Crystal	Symmetry	Case	Functional	Result
SrMn2	R-3m	(11-23) surface	ML-r2SCAN	adsorption energy of S by r2SCAN -3.28 eV
FeCo2Sb6	Pnnm	(110) surface	an ML model of the study of adsorption in HSE06+D4 (starting from r²SCAN's structures)	adsorption energy of COOH by HSE06+D4 -1.10 eV
Cu2 Rh3(101)	I4/mmm, No. 139	-	ML-RPBE	adsorption energy of H by RPBE -0.44 eV
HfCuO3	Pnma	(100) surface	an ML model of the study of adsorption in HSE06+D4 (starting from r²SCAN's structures)	adsorption energy of H by HSE06+D4 -1.28 eV
Cu2 Ir3(001)	Immm, No. 71	-	ML-RPBE	adsorption energy of H by RPBE -0.17 eV
FeSc3	P63/mmc	(20-21) surface	an ML model of the study of adsorption in HSE06+D4 (starting from r²SCAN's structures)	adsorption energy of H by HSE06+D4 -1.26 eV
Pd2 Te3(001)	Pmmn, No. 59	-	ML-RPBE	adsorption energy of N by RPBE 2.40 eV
Au1 Bi1(0001)	P63/mmc, No. 194	-	an ML model of the study of adsorption in HSE06+D4 (starting from r²SCAN's structures)	adsorption energy of OH by HSE06+D4 0.52 eV
Cd2 In4 Mn1 Pb2(100)	Immm, No. 71	-	ML-RPBE	adsorption energy of CO by RPBE -0.35 eV
Ga1 Pd2 Pt1(100)	C2221, No. 20	-	ML-RPBE	adsorption energy of S by RPBE -0.94 eV
Nb2 O1 S1(10-10)	P63/mmc, No. 194	-	ML-RPBE	adsorption energy of H by RPBE -0.50 eV
Ba1 Ca1 Ni3 Sn2(001)	Pmma, No. 51	-	ML-RPBE	adsorption energy of C by RPBE 3.30 eV
Ce3 S6 Sr1(20-1)	P21/m, No. 11	-	ML-r2SCAN	adsorption energy of C by r2SCAN 3.90 eV
In9 Mg1 Y2(100)	P4/mmm, No. 123	-	an ML model of the study of adsorption in HSE06+D4 (starting from r²SCAN's structures)	adsorption energy of O by HSE06+D4 -0.93 eV
Pd3BiSb2	Cmcm	(010) surface	ML-r2SCAN	adsorption energy of O by r2SCAN 1.52 eV
Sc2Ti16CuS33	R3m	(0001) surface	an ML model of the study of adsorption in HSE06 (starting from r²SCAN+rVV10's structures)	adsorption energy of O by HSE06 1.59 eV
Au3 Lu1 O6(010)	Cmc21, No. 36	-	an ML model of the study of adsorption in HSE06+D4 (starting from r²SCAN's structures)	adsorption energy of OH by HSE06+D4 1.26 eV
Al1 Fe3 Pa2(0001)	R-3m, No. 166	-	ML-RPBE	adsorption energy of H by RPBE -0.49 eV
Tl3S4	Fd-3m	(100) surface	ML-r2SCAN	adsorption energy of H by r2SCAN -0.63 eV
Al8 As7 N1(110)	F-43m, No. 216	-	an ML model of the study of adsorption in HSE06+D4 (starting from r²SCAN's structures)	adsorption energy of OH by HSE06+D4 -0.84 eV
Be1 Cd3 Te4(100)	P-43m, No. 215	-	ML-r2SCAN	adsorption energy of N by r2SCAN 1.65 eV
N1 Nb4 Ti2(100)	I4/mmm, No. 139	-	an ML model of the study of adsorption in HSE06 (starting from r²SCAN's structures)	adsorption energy of N by HSE06 -3.46 eV
Pd5 S7 Sn2(112)	C2, No. 5	-	ML-RPBE	adsorption energy of H by RPBE -0.25 eV
C1 Fe3 Zr3(100)	Fd-3m, No. 227	-	ML-r2SCAN	adsorption energy of F by r2SCAN -2.88 eV
Mo1 Pt1 Ti2(112)	P4/mmm, No. 123	-	an ML model of the study of adsorption in HSE06+D4 (starting from r²SCAN's structures)	adsorption energy of OH by HSE06+D4 -2.31 eV
Au7 Sn1(110)	Fm-3m, No. 225	-	ML-RPBE	adsorption energy of OH by RPBE 0.77 eV
Au3Si	Pmmn	(001) surface	ML-r2SCAN	adsorption energy of H by r2SCAN -0.10 eV
Ac3 Cu4 Ge4(110)	Immm, No. 71	-	ML-RPBE	adsorption energy of N by RPBE -0.22 eV
Mn2 Pd5(001)	P-1, No. 2	-	an ML model of the study of adsorption in HSE06+D4 (starting from r²SCAN's structures)	adsorption energy of H by HSE06+D4 -0.61 eV
Ac1 Si1(101)	Pnma, No. 62	-	ML-RPBE	adsorption energy of H by RPBE -0.61 eV
In1 Sr1 Zn1(10-11)	P-6m2, No. 187	-	ML-r2SCAN	adsorption energy of F by r2SCAN -2.42 eV
PdSi5W2	P4/mmm	(001) surface	ML-r2SCAN	adsorption energy of H by r2SCAN -0.35 eV